Output of a DFT surrogate (not first-principles results)

crystal & symmetry & case & functional & result \\
\hline
Ba$_3$Sb$_2$Se$_7$ & C2/c, No. 15 & temperature: 300 & ML-r²SCAN+rVV10 & directionally averaged lattice thermal conductivity κ$_l$ at 300 K for a monoisotopic composition (Peierls–Boltzmann equation, r2SCAN) 0.5 W/m·K \\
ZrSn$_3$Ge$_3$CO$_{16}$ & P2/c, No. 13 & at a temperature of 300 K & ML-r2SCAN & lattice thermal conductivity without isotope scattering 11 W/m·K \\
SrRh2(SeO3)4 & P2/m & at 300 K & ML-r2SCAN & lattice thermal conductivity without isotope scattering 5 W/m·K \\
Cd$_2$In$_4$Si$_2$AsP$_7$ & Cm, No. 8 & temperature: 300 & ML-r²SCAN+rVV10 & directionally averaged lattice thermal conductivity κ$_l$ at 300 K for a monoisotopic composition (Peierls–Boltzmann equation, r2SCAN) 13 W/m·K \\